Machine-learning estimates, not calculations

formula	symmetry	system	method	migration energy [eV]
SiC	F-43m	Bi migration by the vacancy mechanism, 3C, on Si's site, paired with a vacancy of Si, charge +1	ML-predicted r2SCAN	6.47